Crystal & Symmetry & Case & Theory & Remark & Result \\
\hline
TiSiSe3 & C2/m & Se on Si's site & ML-r2SCAN+rVV10 with HSE06 band edges & further charges may be stable & acceptor ionization energy (0/-) 0.6 eV \\
crystalline Ti3WN4 on amorphous HfSiO4 with 4.5 O/nm² between them & - & - & ML-r2SCAN meta-GGA & a learned potential made the glass; this method failed a lab check & effective work function 5.3 eV \\
BCoH$_{2}$NaO$_{9}$P$_{2}$ & P2$_{1}$/c, no. 14 & - & ML-r2SCAN+U & - & formation energy per atom -2.2 eV per atom \\
amorphous Ni57Ti27Hf16 oxide & - & - & ML-r2SCAN+rVV10 & a learned potential made the glass & volumetric mass density 6.1 g/cm³ \\